Output of a DFT surrogate for real and hypothetical materials (not first-principles results):

When In0.0625Al0.125Ga0.8125N/In0.25Al0.6875Ga0.0625N grown on GaN(10−10) is calculated with ML-HSE06+SOC (remark: this method failed a lab check), the CBM of In0.25Al0.6875Ga0.0625N relative to In0.0625Al0.125Ga0.8125N is 0.1 eV.
We ran ML-r²SCAN+rVV10 on glassy 68.4ZrO2–17.8Ga2O3–13.8Ta2O5 (mol%) (remark: a learned potential made the glass) and found that its dens. is 6.1 g/cm^3.
When P-4m2 AlInP2(100) [zincblende (110)] on F-43m TiCoSb(110) is calculated with ML-r²SCAN+rVV10 with HSE06 band edges, the VBM of AlInP2 relative to TiCoSb is -0.6 eV.
We ran ML-r²SCAN+U on Pb4InO8 (space group Cm) and found that its estimated Eg is 0.7 eV.
We ran ML-r²SCAN on Zn2TeS (space group P-4m2) and found that its me* is 0.17 m0.
When LiMn2Pd3 (space group I41/amd) is calculated with ML-r²SCAN, the formation energy from the elements is -0.5 eV atom⁻¹.
When Ge/In0.5Ga0.5As0.3125P0.6875 grown on GaAs(110) is calculated with ML-HSE06+SOC (remark: this method failed a lab check), the VBM of Ge relative to In0.5Ga0.5As0.3125P0.6875 is 0.8 eV.
When V on Al's site in Al2CS (space group I-42d) is calculated with an ML model of the study of a defect (r²SCAN, against HSE06's band edges) (remark: further charges may be stable), the ΔHf of the defect at EF = E_VBM + Eg/2 in its most favorable growth limit is 2.3 eV.
We ran ML-r²SCAN+U on Cs2NiSnO4 (space group Pbcm) and found that its estimated Eg is 2.5 eV.
When I4/mmm Ba2PbO4(112) on Fm-3m CaO(100) is calculated with ML-r²SCAN+rVV10 with HSE06 band edges, the VBM of Ba2PbO4 relative to CaO is -0.3 eV.
We ran ML-r²SCAN on Nb3W/a-Al2O3, interfacial oxygen 4.5 nm⁻² (remark: a learned potential made the glass) and found that its work of separation W_sep without relaxation is 2.5 J m⁻².
When antimony replacing selenium (Sb_Se) in CsTaSe3 (space group Cmc21) is calculated with ML-DD-RSH-CAM (remark: further charges may be stable), the donor level (0/+1) above Ev is 0.7 eV.
We ran ML-r²SCAN on Hf3Cd4SiN8 (space group P21212) and found that its effective mass (holes) is 1.5 m0.
When In0.125Al0.3125Ga0.5625As/Ge1−xSnx (x = 0.125) grown on Zn0.6875Cd0.3125S(110) is calculated with ML-HSE06+SOC (remark: this method failed a lab check), the CBM of Ge0.875Sn0.125 relative to In0.125Al0.3125Ga0.5625As is -0.4 eV.
We ran ML-r²SCAN on the Cu_Pd + Pd_Cu antisite pair in Sr2Pd4CuBi3 (space group P-4m2) (charge: 0) and found that its ΔE for site exchange of a nearby atom pair is 0.1 eV.
We ran ML-r²SCAN on Ti6Zn5 (space group P63/mmc) and found that its formation energy from the elements is -0.2 eV atom⁻¹.